Surrogate-model predictions

Compound, Method, Remark, Work of separation W_sep [J/m²]
P42/mnm CrO2(100) on Pm-3m LaCd(100), ML-estimated r2SCAN+rVV10, -, 3.99
P6/mmm NdGa2 (0001)/Pnma IrGe (101) stack, ML-estimated r2SCAN+rVV10, -, 3.32
Pm-3m SrTl (100)/Fm-3m Ir (100) stack, ML-estimated r2SCAN+rVV10, -, 3.39
P6_3/mmc Tc (0001)/Fm-3m HoTe (100) stack, ML-estimated r2SCAN+rVV10, -, 2.33
Fm-3m DyH2 (111)/P-3m1 TiTe2 (0001) stack, ML-estimated r2SCAN+rVV10, -, 1.37
Cmcm SrSn (001)/Cmcm ZrSi2 (010) stack, ML-estimated r2SCAN+rVV10, -, 1.64
Im-3m W(110) on P4/nmm WO3(001), ML-estimated r2SCAN+rVV10, this method failed a lab check: work of separation, 1.54
Cmc2_1 Ag5SbS4 (110)/Pnma Sn2S3 (001) stack, ML-estimated r2SCAN+rVV10, -, 0.41
P6_3/mmc PtSb (10-10)/Fm-3m Rh2P (100) stack, ML-estimated r2SCAN+rVV10, -, 2.67
P4_2/mnm MoO2 (100)/C2/m CuAl (10-1) stack, ML-estimated r2SCAN+rVV10, -, 1.96
I4/mcm Ni2B(101) on P4/mbm Hf3Si2(111), ML-estimated r2SCAN+rVV10, -, 4.39
C2/m CuAl (001)/Fm-3m LiBr (100) stack, ML-estimated r2SCAN+rVV10, this method failed a lab check: work of separation, 0.53